Estimated by a model fitted to DFT

{"compound": "bixbyite In2O3", "system": "nearest-neighbor pair of Ti on the In site and S in place of one O atom", "method": "estimated HSE06", "binding energy (positive if they attract) (S_O(0) + Ti_In(+1) → S_O–Ti_In(+1)) [eV]": 0.05}
{"compound": "hexagonal La2O3", "space_group": "P-3m1", "system": "interstitial Li next to interstitial Mn", "method": "ML-HSE06", "energy gain upon Li_i(+1) + Mn_i(-1) → Li_i–Mn_i(0) [eV]": 0.44}
{"compound": "monoclinic ZrO2", "space_group": "P21/c", "system": "Ta on Zr's site next to interstitial vanadium (V, which isn't a vacancy)", "method": "surrogate DFT-HSE06", "binding energy for neutral pair from neutral constituents (energy cost of separating the pair) [eV]": 0.54}
{"compound": "4H-SiC", "space_group": "P63mc", "system": "first-neighbour pair formed by a single Na interstitial and N on the C sublattice", "method": "estimated HSE06", "neutral complex dissociation energy [eV]": 0.45}